Output of a DFT surrogate (not calculations)

monolayer BiOCl/Pt(100); ML-r²SCAN+rVV10 with HSE06 band edges (remark: this method failed a lab check); electron injection barrier: 0.2 eV
Sc2S3 [Fddd]; ML-r²SCAN; hole effective mass mh*: 0.7 m₀
trigonal Sm3Hf3Cd3Au4 [P-3m1]; ML-r²SCAN; room-temperature resistivity: 95 micro-ohm cm
orthorhombic Li4Lu3InS8 [Pca2_1], sulfur vacancy; ML-r²SCAN with HSE06 band edges (remark: further charges may be stable); (0/1−) defect level above the top of the valence band: 3.1 eV
orthorhombic V2Ru3Si(100) surface [Cmmm]; ML-r²SCAN; vacuum work function: 4.6 eV
tetragonal NbMnAl2 [P4/mmm]; ML-r²SCAN; formation energy per atom: -0.3 eV per atom
bilayer NbNi2Te2; ML-r²SCAN+rVV10 (remark: this method failed a lab check); W_sep: 0.38 J/m^2
cubic Hf6Ru7Ga16 [Fm-3m]; ML-r²SCAN; free-carrier plasma frequency: 2.3 eV
Mg3O2(SO4) [Cmcm]; ML-r²SCAN+rVV10; effective mass of electrons: 0.5 m₀
rhombohedral Ca2ZrSnN4 [R-3m]; ML-r²SCAN; effective mass of electrons: 0.5 m₀
LiNdCd2O4 [P42/mmc]; ML-HSE06 (remark: 4f levels left out); predicted band-gap energy: 1.7 eV
tetragonal Cu2GeO4 [I4_1/amd]; ML-r²SCAN, quasi-harmonic to first order; direction-averaged linear expansion coefficient αL(300 K) computed with the r2SCAN functional: 8 ×10⁻⁶ K⁻¹